Estimated by a model fitted to DFT

ML-HSE run on baddeleyite-type HfO2, B-Sn pair (BHf–SnHf) (remark: shallow levels aren't counted) finished: (-/0) thermodynamic transition level below the conduction band edge = 4.7 eV
ML-predicted HSE run on zinc-blende GaAs (space group F-43m), F on As's site next to Mg on Ga's site (remark: shallow levels aren't counted) finished: (-/0) thermodynamic transition level below the conduction band edge = 0.39 eV
ML-predicted HSE run on monoclinic ZrO2 (space group P21/c), Ge on Zr's site next to interstitial Li (remark: shallow levels aren't counted) finished: (-/+) thermodynamic transition level below the conduction band edge = 1.66 eV
ML-HSE run on molybdenite (MoS2) (space group P63/mmc), Cl-N pair (Cl_S–N_i) (remark: shallow levels aren't counted) finished: (+/2+) thermodynamic transition level below the conduction band edge = 1.34 eV
estimated HSE run on quartz (SiO2) (space group P3221), C-Sc pair (CO–ScSi) (remark: shallow levels aren't counted) finished: (2-/-) thermodynamic transition level below the conduction band edge = 2.18 eV
estimated HSE run on rutile (TiO2), C-Ta pair (CO–TaTi) (remark: shallow levels aren't counted) finished: (-/5+) thermodynamic transition level below the conduction band edge = 0.85 eV
estimated HSE run on wurtzite AlN (space group P63mc), La on Al's site next to Ta on Al's site (remark: shallow levels aren't counted) finished: (2-/-) thermodynamic transition level below the conduction band edge = 0.16 eV
ML-HSE run on α-Al2O3 (space group R-3c), C-Sn pair (CAl–SnAl) (remark: shallow levels aren't counted) finished: (3-/2-) thermodynamic transition level below the conduction band edge = 1.97 eV
ML-estimated HSE run on β-Ga2O3 (space group C2/m), Ga-Mn pair (Ga_i–Mn_i) (remark: shallow levels aren't counted) finished: (+/3+) thermodynamic transition level below the conduction band edge = 0.67 eV